non-crystalline 69.1ZnO-27.8SnO2-3.1In2O3 (mol%); ML-r²SCAN+rVV10 (remark: a learned potential made the glass); Young's modulus: 107 GPa
a-Ca42La37Ti21; ML-DFT-r2SCAN (remark: a learned potential made the glass; the modulus is about 15% above a fully relaxed glass's); Young's modulus: 23.4 GPa
non-crystalline Ge55As11S34; ML-r²SCAN+rVV10 (remark: a learned potential made the glass); Young's modulus: 48.2 GPa
non-crystalline Ge17Te53Se30; ML-r²SCAN+rVV10 (remark: a learned potential made the glass); Young's modulus: 17.1 GPa
non-crystalline 52Ta2O5–37.4SiO2–10.6Nb2O5 (mol%); ML-r²SCAN+rVV10 (remark: a learned potential made the glass); Young's modulus: 80 GPa
non-crystalline 86.5HfO2–9.4SiO2–4.2Lu2O3 (mol%); ML-r²SCAN+rVV10 (remark: a learned potential made the glass); Young's modulus: 140 GPa
amorphous Si60B23C14N3 at 2.080 g/cm³; ML-r²SCAN+rVV10 (remark: a learned potential made the glass); Young's modulus: 113 GPa
amorphous C48Si31H21 at 2.339 g/cm³; ML-r²SCAN+rVV10 (remark: a learned potential made the glass); Young's modulus: 194 GPa
amorphous W88Ti12 at 2.472 g/cm³; ML-r²SCAN+rVV10 (remark: a learned potential made the glass); Young's modulus: 256 GPa
amorphous Nb78Zr14Ti8 oxide; ML-r²SCAN+rVV10 (remark: a learned potential made the glass); Young's modulus: 77 GPa
non-crystalline B52Al28Mo20 (2.464 g/cm3); ML-r²SCAN+rVV10 (remark: a learned potential made the glass); Young's modulus: 237 GPa
amorphous Zn75Mg25 oxynitride with 23% N; ML-r²SCAN+rVV10 (remark: a learned potential made the glass); Young's modulus: 99 GPa